Compound	Theory	Remark	Work of separation [J/m²]
Ce(111) bonded to BeO(112̄0) (wurtzite structure)	ML-r2SCAN+rVV10	this method failed a lab check	0.95
Pb(001) on Nb2C(0001) (anti-CdI2 structure)	ML-r2SCAN+rVV10	this method failed a lab check	2.54
Ti(0001) on B-ended ReB2(0001) (rhenium diboride structure)	ML-r2SCAN+rVV10	this method failed a lab check	5.70
Nb(110) bonded to V-terminated V₃Si(111) (A15 structure)	ML-r2SCAN+rVV10	this method failed a lab check	4.29
AgMg(110) on VN(110) (rock salt structure)	ML-r2SCAN+rVV10	this method failed a lab check	2.32
Al3Sc(111) on Sn-ended CaSnO3(010) (orthorhombic perovskite structure)	ML-r2SCAN+rVV10	this method failed a lab check	2.49
Re(0001) on BiOCl(001) (matlockite structure)	ML-r2SCAN+rVV10	this method failed a lab check	0.56
Li(110) on TiO2-ended SrTiO3(001) (cubic perovskite structure)	ML-r2SCAN+rVV10	this method failed a lab check	2.05
Cr(110) on MgTiO3(0001) (ilmenite structure)	ML-r2SCAN+rVV10	this method failed a lab check	1.31
Pt(001) bonded to NaTaO₃(001) (orthorhombic perovskite structure)	ML-r2SCAN+rVV10	this method failed a lab check	1.17
Pd(001) bonded to RuB₂(210) (ruthenium diboride structure)	ML-r2SCAN+rVV10	this method failed a lab check	3.91
Na(110) bonded to InTaO₄(010) (wolframite structure)	ML-r2SCAN+rVV10	this method failed a lab check	1.29
Zn(0001) bonded to B-terminated Ta₂B(001) (CuAl2 structure)	ML-r2SCAN+rVV10	this method failed a lab check	2.46
Sn(100) bonded to Ti₂N(111) (anti-rutile structure)	ML-r2SCAN+rVV10	this method failed a lab check	1.90
Ni(001) bonded to Ti-terminated Ti₂GaC(0001) (211 MAX structure)	ML-r2SCAN+rVV10	this method failed a lab check	5.56
Al(001) bonded to Nb₂C(011̄1) (anti-CdI2 structure)	ML-r2SCAN+rVV10	this method failed a lab check	3.15
Ca(111) on MoSi2(110) (molybdenum disilicide structure)	ML-r2SCAN+rVV10	this method failed a lab check	2.13
Y(0001) on Ti-ended PbTiO3(100) (tetragonal perovskite structure)	ML-r2SCAN+rVV10	this method failed a lab check	2.99
Os(0001) bonded to PdSi(011) (MnP structure)	ML-r2SCAN+rVV10	this method failed a lab check	3.69
Ce(001) bonded to MgO(110) (rock salt structure)	ML-r2SCAN+rVV10	this method failed a lab check	2.14
Os(0001) bonded to ThO₂(110) (fluorite structure)	ML-r2SCAN+rVV10	this method failed a lab check	1.14
Ag(111) bonded to NiSi₂(111) (fluorite structure)	ML-r2SCAN+rVV10	this method failed a lab check	2.01
Al3Sc(111) on Li2O(110) (antifluorite structure)	ML-r2SCAN+rVV10	this method failed a lab check	1.15
Rh(001) bonded to Mo₂N(101) (anti-anatase structure)	ML-r2SCAN+rVV10	this method failed a lab check	4.39